Mg7CoMn6O14 (space group R-3) by ML-HSE06 → V/N 9.89 Å³ per atom
AsO2 (space group R3m) by ML-r2SCAN+rVV10 → V/N 15.0 Å³ per atom
V-Pt-Ga compound V4Pt5Ga4 (space group P-43m) by ML-r2SCAN → V/N 15.5 Å³ per atom
Al-Sn-Rh-W compound Al3Sn3RhW9 (space group Fdd2) by ML-r2SCAN → V/N 16.9 Å³ per atom